Surrogate-model predictions

1. diamond cubic Si [Fd-3m], Ge on a lattice site complexed with a Cl interstitial (Ge_Si–Cl_i): ML-estimated DFT-HSE06 E_bind (neutral defects, > 0 is attractive) -0.05 eV
2. wurtzite ZnO [P6_3mc], substitutional As on the Zn site complexed with a Cu interstitial (As_Zn–Cu_i): ML-predicted DFT-HSE06 E_bind (As_Zn^• + Cu_i^• + e⁻ → (As_Zn–Cu_i)^•, > 0 is attractive) 0.05 eV
3. monoclinic HfO2 [P2_1/c], substitutional Sc on the Hf site complexed with a N interstitial (Sc_Hf–N_i): ML-estimated DFT-HSE06 E_bind (neutral defects, > 0 is attractive) 2.57 eV
4. InGaZnO4 [P2/m], Fe on In's site next to interstitial O, an ordered alloy: ML-estimated DFT-HSE06 E_bind (Fe_In^× + O_i^× → (Fe_In–O_i)^×, > 0 is attractive) 0.32 eV
5. BN [F-43m], substitutional Ge on the B site complexed with substitutional K on the B site (Ge_B–K_B): surrogate DFT-HSE06 E_bind (neutral defects, > 0 is attractive) 4.72 eV
6. cubic diamond (C), As on a lattice site complexed with Pt on a lattice site (As_C–Pt_C): ML-DFT-HSE06 E_bind (As_C^• + Pt_C′ → (As_C–Pt_C)^×, > 0 is attractive) 1.83 eV
7. rock-salt MgO, substitutional Nb on the Mg site complexed with a Fe interstitial (Nb_Mg–Fe_i): estimated DFT-HSE06 E_bind (Nb_Mg^• + Fe_i^× → (Nb_Mg–Fe_i)^•, > 0 is attractive) 0.63 eV
8. alpha-Al2O3, substitutional Cl on the O site complexed with a Mn interstitial (Cl_O–Mn_i): ML-estimated DFT-HSE06 E_bind (Fermi level at the valence band maximum, > 0 is attractive) -1.33 eV
9. alpha-quartz SiO2 [P3_221], O vacancy complexed with a K interstitial (V_O–K_i): surrogate DFT-HSE06 E_bind (V_O^× + K_i^× → (V_O–K_i)^×, > 0 is attractive) 1.57 eV
10. cubic Y2O3, substitutional C on the O site complexed with substitutional Ti on the Y site (C_O–Ti_Y): ML-predicted DFT-HSE06 E_bind (C_O′ + Ti_Y^• → (C_O–Ti_Y)^×, > 0 is attractive) 1.5 eV
11. 2H-WS2, substitutional Fe on the W site complexed with a Li interstitial (Fe_W–Li_i): surrogate DFT-HSE06 E_bind (Fe_W^× + Li_i^• → (Fe_W–Li_i)^•, > 0 is attractive) 0.06 eV
12. 4H-SiC [P6_3mc], substitutional Ti on the Si site complexed with a vanadium interstitial: estimated DFT-HSE06 E_bind (neutral defects, > 0 is attractive) 1.07 eV
13. zinc-blende AlAs [F-43m], Te on As's site next to Zr on Al's site: surrogate DFT-HSE06 E_bind (neutral defects, > 0 is attractive) 0.85 eV
14. ZB GaAs, substitutional Fe on the Ga site complexed with substitutional Te on the As site (Fe_Ga–Te_As): ML-DFT-HSE06 E_bind (Fermi level at the conduction band minimum, > 0 is attractive) 0.59 eV
15. alpha-GaN, substitutional F on the N site complexed with a Ga self-interstitial (F_N–Ga_i): surrogate DFT-HSE06 E_bind (neutral defects, > 0 is attractive) 1.93 eV
16. m-ZrO2, substitutional Si on the O site complexed with a H interstitial (Si_O–H_i): ML-estimated DFT-HSE06 E_bind (Fermi level at the host's own trapped hole's level, > 0 is attractive) -0.55 eV
17. rutile GeO2 [P4_2/mnm], substitutional Be on the Ge site complexed with substitutional Y on the Ge site (Be_Ge–Y_Ge): ML-predicted DFT-HSE06 E_bind (Be_Ge^× + Y_Ge′ → (Be_Ge–Y_Ge)′, > 0 is attractive) 1.32 eV
18. molybdenite (MoS2) [P6_3/mmc], substitutional Al on the Mo site complexed with substitutional Zn on the Mo site (Al_Mo–Zn_Mo): ML-predicted DFT-HSE06 E_bind (neutral defects, > 0 is attractive) 0.66 eV
19. ordered Hf0.5Zr0.5O2 [Pc], substitutional P on the Hf site complexed with substitutional Y on the Hf site (P_Hf–Y_Hf), chemically ordered alloy: ML-estimated DFT-HSE06 E_bind (Fermi level at the host's own trapped hole's level, > 0 is attractive) 0.39 eV
20. antiferrodistortive SrTiO3, substitutional Hf on the Ti site complexed with substitutional Lu on the Ti site (Hf_Ti–Lu_Ti): surrogate DFT-HSE06 E_bind (Fermi level at the host's own trapped hole's level, > 0 is attractive) -0.18 eV
21. rutile TiO2 [P4_2/mnm], substitutional Ga on the Ti site complexed with a Cl interstitial (Ga_Ti–Cl_i): estimated DFT-HSE06 E_bind (Fermi level in the middle of the gap, > 0 is attractive) 0.32 eV
22. beta-Si3N4, substitutional La on the Si site complexed with a Fe interstitial (La_Si–Fe_i): ML-DFT-HSE06 E_bind (Fermi level at the valence band maximum, > 0 is attractive) 1.08 eV
23. HfSiO4 [I4_1/amd], substitutional Cl on the O site complexed with a Co interstitial (Cl_O–Co_i): ML-DFT-HSE06 E_bind (Fermi level in the middle of the gap, > 0 is attractive) -0.25 eV
24. zinc-blende Si0.5Ge0.5, substitutional Ru on the Ge site complexed with a F interstitial (Ru_Ge–F_i), chemically ordered alloy: ML-predicted DFT-HSE06 E_bind (Ru_Ge^• + F_i′ → (Ru_Ge–F_i)^×, > 0 is attractive) 0.78 eV